Approximate values from a learned model for materials that may not exist

Task: estimate the ML-HSE06 hybrid DFT result for Te3PH13C6 in C2.
Answer: predicted band-gap energy 2.3 eV

Q: What does ML-DD-r2SCANH with spin-orbit coupling give for Sr2Al2O5 (strontium aluminum oxide) in Pbca?
A: The predicted band-gap energy is 7.4 eV.

Q: What does ML-HSE06 hybrid DFT give for CrIn15As8P8 in C2?
A: The predicted band-gap energy is 0.3 eV.

Task: estimate the ML-HSE06 hybrid DFT result for KLaS4 (potassium lanthanum sulfide) in P4/nbm.
Answer: predicted band-gap energy 2.3 eV

Task: estimate the ML-GW (G0W0 from HSE06) result for Tl3TbS3 in P21/m (remark: 4f levels left out).
Answer: predicted band-gap energy 2.0 eV

Q: What does ML-HSE06 hybrid DFT give for Cs3As2Cl9 in P31m?
A: The predicted band-gap energy is 3.3 eV.

Q: What does ML-HSE06 hybrid DFT give for NaLi2Hf8Ni6O6 in C2/m?
A: The predicted band-gap energy is 0.0 eV.

Q: What does ML-HSE06 hybrid DFT give for C12H22N2O2S2 in P-1?
A: The predicted band-gap energy is 5.0 eV.